crystal  theory  remark  result
amorphous thallium-silicon-antimony-selenium (15 at.% Tl, 13 at.% Si, 39 at.% Sb and 33 at.% Se)  ML-r2SCAN+D3  a learned potential made the glass  predicted energy gap excluding band tails 1.29 eV
amorphous Se44Te56  ML-r2SCAN+D3  a learned potential made the glass  predicted energy gap excluding band tails 0.97 eV
a-Ge20.8Al12.8La6.4O39.6N20.4  ML-r2SCAN meta-GGA  a learned potential made the glass  predicted band gap including tail states 2.92 eV
amorphous Sb20Si14S66  ML-r2SCAN+D3  a learned potential made the glass  predicted energy gap excluding band tails 2.21 eV
amorphous aluminum silicon oxynitride (Si/(Al+Si) = 0.31, N/(N+O) = 0.21)  ML-r2SCAN meta-GGA  a learned potential made the glass  predicted band gap including tail states 3.48 eV
amorphous germanium-arsenic-tellurium (37 at.% Ge, 29 at.% As and 34 at.% Te)  ML-HSE06 hybrid DFT  a learned potential made the glass  predicted energy gap excluding band tails 1.34 eV
a-Si25Sr7Y2.9Ti1.8O59.4N3.8  ML-r2SCAN meta-GGA  a learned potential made the glass  predicted band gap including tail states 3.15 eV
amorphous Si74Sc18Mg8 oxide  ML-r2SCAN meta-GGA  a learned potential made the glass  predicted band gap including tail states 4.39 eV
amorphous Si46Al40Sc14 oxide  ML-r2SCAN meta-GGA  a learned potential made the glass  predicted band gap including tail states 4.31 eV
a-Si-Ti-Ta-O (cation ratio Si:Ti:Ta = 47:45:8)  ML-r2SCAN meta-GGA  a learned potential made the glass  predicted band gap including tail states 3.21 eV
a-Ge-Al-O (cation ratio Ge:Al = 66:34)  ML-r2SCAN meta-GGA  a learned potential made the glass  predicted band gap including tail states 3.63 eV
amorphous Sb68Sr32 oxide  ML-HSE06 hybrid DFT  a learned potential made the glass  predicted band gap including tail states 3.80 eV
amorphous Si69Al31 oxynitride with 35% N  ML-HSE06 hybrid DFT  a learned potential made the glass  predicted band gap including tail states 4.63 eV
amorphous germanium-arsenic-sulfur (10 at.% Ge, 14 at.% As and 76 at.% S)  ML-HSE06 hybrid DFT  a learned potential made the glass  predicted energy gap excluding band tails 3.02 eV
a-Si-Sc-Y-O (cation ratio Si:Sc:Y = 75:18:7)  ML-HSE06 hybrid DFT  a learned potential made the glass  predicted band gap including tail states 5.80 eV
amorphous Ge14Y16Sb11S59  ML-r2SCAN+D3  a learned potential made the glass  predicted energy gap excluding band tails 2.24 eV
amorphous Ge94Ta6 oxide  ML-r2SCAN meta-GGA  a learned potential made the glass  predicted band gap including tail states 3.85 eV
amorphous antimony-tellurium (28 at.% Sb and 72 at.% Te)  ML-HSE06 hybrid DFT  a learned potential made the glass  predicted energy gap excluding band tails 1.10 eV
a-Ge26.9Ti7.2O61.3N4.6  ML-HSE06 hybrid DFT  a learned potential made the glass  predicted band gap including tail states 4.05 eV
a-(Si0.65Ti0.35)O2  ML-HSE06 hybrid DFT  a learned potential made the glass  predicted band gap including tail states 4.72 eV
amorphous As81La19 oxide  ML-r2SCAN meta-GGA  a learned potential made the glass  predicted band gap including tail states 3.41 eV
a-Al-Si-Ta-O (cation ratio Al:Si:Ta = 39:34:27)  ML-HSE06 hybrid DFT  a learned potential made the glass  predicted band gap including tail states 4.95 eV
amorphous As16Se84  ML-r2SCAN+D3  a learned potential made the glass  predicted energy gap excluding band tails 1.61 eV
amorphous gallium-germanium-arsenic-sulfur (13 at.% Ga, 16 at.% Ge, 9 at.% As and 62 at.% S)  ML-HSE06 hybrid DFT  a learned potential made the glass  predicted energy gap excluding band tails 2.76 eV